Neural-network predictions for materials that may not exist (not first-principles results):

According to ML-DFT-r2SCAN, tetragonal Ir2HfMg in P4/mmm, #123 has a −Re(ε)/Im(ε) at a wavelength of 633 nm of 0.19.
At the ML-DFT-r2SCAN level, tetragonal PdPtCa2 in P4/mmm, #123 shows a −Re(ε)/Im(ε) at a wavelength of 633 nm of 1.25.
According to ML-DFT-r2SCAN, orthorhombic Zn2Mg10Sr in Pcca, #54 has a −Re(ε)/Im(ε) at a wavelength of 633 nm of 1.47.
At the ML-DFT-r2SCAN level, orthorhombic Zn3CoLa in Cmcm, #63 shows a −Re(ε)/Im(ε) at a wavelength of 633 nm of 0.23.
At the ML-DFT-r2SCAN level, orthorhombic IrFe3Ga9 in Cmmm, #65 shows a −Re(ε)/Im(ε) at a wavelength of 633 nm of 0.01.
According to ML-DFT-r2SCAN, Mg2Pd6Hf in P42/mnm has a −Re(ε)/Im(ε) at a wavelength of 633 nm of 0.20.
At the ML-DFT-r2SCAN level, Ni6RhGa in Fmmm shows a −Re(ε)/Im(ε) at a wavelength of 633 nm of 0.52.
At the ML-DFT-r2SCAN level, orthorhombic Sb2Pd7AuO18 in Cmmm, #65 shows a −Re(ε)/Im(ε) at a wavelength of 633 nm of 0.02.
At the ML-DFT-r2SCAN level, BaMg2Sc2Pt5 in P-3m1 shows a −Re(ε)/Im(ε) at a wavelength of 633 nm of 0.55.
According to ML-DFT-r2SCAN, tetragonal P4RhPt4 in I4/mmm, #139 has a −Re(ε)/Im(ε) at a wavelength of 633 nm of 0.05.
According to ML-DFT-r2SCAN, orthorhombic MgV4Ir in Cmmm, #65 has a −Re(ε)/Im(ε) at a wavelength of 633 nm of 0.03.
At the ML-DFT-r2SCAN level, rhombohedral Ti3Sc5N8 in R-3m, #166 shows a −Re(ε)/Im(ε) at a wavelength of 633 nm of 0.00.
At the ML-DFT-r2SCAN level, orthorhombic Au3Rh5Ba8Se6 in Cmmm, #65 shows a −Re(ε)/Im(ε) at a wavelength of 633 nm of 0.00.
According to ML-DFT-r2SCAN, Ni2PdO4 in Fd-3m has a −Re(ε)/Im(ε) at a wavelength of 633 nm of 0.19.
At the ML-DFT-r2SCAN level, monoclinic GaTlMg4 in C2/m, #12 shows a −Re(ε)/Im(ε) at a wavelength of 633 nm of 1.04.
At the ML-DFT-r2SCAN level, monoclinic Pd3ORh8 in C2/m, #12 shows a −Re(ε)/Im(ε) at a wavelength of 633 nm of 0.99.
According to ML-DFT-r2SCAN, rhombohedral Mo2Ta5 in R-3m, #166 has a −Re(ε)/Im(ε) at a wavelength of 633 nm of 0.05.
At the ML-DFT-r2SCAN level, tetragonal Au4RhMg2 in I4/mmm, #139 shows a −Re(ε)/Im(ε) at a wavelength of 633 nm of 0.30.
According to ML-DFT-r2SCAN, orthorhombic RhCo5GaSc4 in Pmm2, #25 has a −Re(ε)/Im(ε) at a wavelength of 633 nm of 0.07.
According to ML-DFT-r2SCAN, rhombohedral AlSc2Rh4Mg in R-3m, #166 has a −Re(ε)/Im(ε) at a wavelength of 633 nm of 0.40.
According to ML-DFT-r2SCAN, Mg2CuBi4 in I4/mmm has a −Re(ε)/Im(ε) at a wavelength of 633 nm of 1.07.
At the ML-DFT-r2SCAN level, tetragonal Au2Rh4Ir3GaHf2 in I-4, #82 shows a −Re(ε)/Im(ε) at a wavelength of 633 nm of 0.08.
At the ML-DFT-r2SCAN level, orthorhombic Pt2Hf3As3 in Cmcm, #63 shows a −Re(ε)/Im(ε) at a wavelength of 633 nm of 0.00.
According to ML-DFT-r2SCAN, tetragonal In3AgBa2Si4 in P-4m2, #115 has a −Re(ε)/Im(ε) at a wavelength of 633 nm of 0.00.